an ML model of the study of adsorption in HSE06 (starting from r²SCAN's structures) predicts that TaO (210) (Pm-3m) has a DFT-HSE06 adsorption energy of atomic hydrogen of -0.92 eV. ML-r²SCAN+rVV10 predicts that tantalum(110) bonded to zirconium monosilicide (210) (remark: this method failed a lab check) has a W_sep of 3.80 J m-2. ML-r²SCAN predicts that Sr5Ge3F (I4/mcm) has a modulus of elasticity in shear of 26.1 GPa. ML-r²SCAN, quasi-harmonic to first order predicts that full-Heusler Co2FeSi has a r2SCAN-calculated average linear thermal expansivity at T = 300 K of 7.9 ppm/°C. ML-r²SCAN+rVV10 predicts that tetragonal titanium trialuminide (001) on top of hexagonal vanadium aluminum carbide (10-10) (remark: this method failed a lab check) has a W_sep of 2.62 J m-2. ML-r²SCAN+U gives CdMnAs4O12 (C2/c) (remark: without LO-TO splitting) a highest optical phonon frequency at Γ of 949 1/cm. ML-r²SCAN gives Y4CuGa12 (Im-3m) a plasma energy of 4.30 eV. ML-r²SCAN gives MgZn4InGaO8 (R3m) (at 300 K) a phonon thermal conductivity of the isotopically pure crystal of 25.9 W m⁻¹ K⁻¹. ML-r²SCAN+rVV10 gives glassy PbTeNbScOx (Pb:Te:Nb:Sc = 49:34:11:6) (remark: a learned potential made the glass) a ρ of 6.73 g/cc. ML-r²SCAN+rVV10 predicts that Ca2TaN3 (Cmc21) has a Tr(κL)/3 of the isotopically pure material at 300 K (BTE, r2SCAN functional) of 15.2 W m⁻¹ K⁻¹. ML-r²SCAN gives Pb4Sn2As2O13 (P1) an electronic contribution to the dielectric constant of 4.87. ML-r²SCAN+rVV10 with HSE06 band edges gives monolayer BiOI on V(110) (remark: this method failed a lab check) an n-type Schottky barrier of -0.63 eV. ML-r²SCAN gives Mg2Au4ZnSn (R-3m) a plasma energy of 6.92 eV. ML-r²SCAN predicts that Ag3As4F24 (I-43d) has a heat of formation of -1.97 eV per atom. ML-r²SCAN predicts that Pt5Se2 (11-1) (C2/c) has a work function φ of 5.14 eV. ML-r²SCAN+U predicts that MgMn4Si8Ni3O24 (P2_1/c) has a bulk modulus B of 124 GPa. ML-r²SCAN+rVV10 gives orthorhombic barium titanate (010) on top of rock-salt neodymium monotelluride (100) (remark: this method failed a lab check) a W_sep of 1.29 J m-2. ML-HSE gives Ca4Sm4Mg3NiBr4O12 (R-3) an electronic contribution to the dielectric constant of 3.57. ML-r²SCAN gives Hf2Sc3Ti6Si2Ge4 (R-3m) a resistivity ρ at 300 K of 81 μΩ-cm. ML-r²SCAN+rVV10 gives glassy germanium tin oxide (Ge0.94Sn0.06O2) (remark: a learned potential made the glass) a Young modulus of 44.8 GPa. ML-r²SCAN+rVV10 with HSE06 band edges gives the ruthenium(10-10)/platinum diselenide monolayer contact (remark: this method failed a lab check) an n-type Schottky barrier of 1.32 eV. ML-r²SCAN with HSE06 band edges predicts that a Zn_Cu center in kesterite Cu2ZnGeSe4 (remark: further charges may be stable) has an ε(+1/0) − Ev of 1.01 eV. ML-HSE gives the (10-17) surface of Re6GaAs13 (R3m) (from the bulk band edges) a valence band maximum below the vacuum level of 5.03 eV. ML-RPBE gives LaCo9Zn2 (210) (I4_1/amd) a ΔE_ads(CO) at the RPBE level of -1.61 eV. ML-r²SCAN+rVV10 with HSE06 band edges gives a cubic LaPb3(100) contact to antifluorite beryllium carbide (111), coincidence cell 2 (remark: this method failed a lab check) an n-type Schottky barrier of 1.11 eV. ML-r²SCAN+rVV10 gives cubic rubidium iodide (110) on top of cubic SnF3(100) (remark: this method failed a lab check) a W_sep of 0.37 J m-2. ML-r²SCAN with HSE06's shift gives amorphous Hf48Al43Sr9 oxide (remark: a learned potential made the glass; this method failed a lab check) a predicted optical band gap (Tauc) of 5.72 eV. ML-r²SCAN predicts that W6ZnGa4Al (Immm) has a heat of formation of 0.07 eV per atom. ML-r²SCAN gives La3AlCrS7 (P2_1) a predicted bandgap of 0.77 eV. ML-r²SCAN with HSE06 band edges predicts that a Mg_In center in In2MoO6 (P4_2/mnm) (remark: further charges may be stable) has an ε(0/-1) − Ev of 0.73 eV. ML-HSE predicts that ZrTiInN (P-3m1) has a predicted bandgap of 0.00 eV. ML-r²SCAN, quasi-harmonic to first order predicts that Ag2BeSiO4 (P1) has a r2SCAN-calculated average linear thermal expansivity at T = 300 K of 8.8 ppm/°C.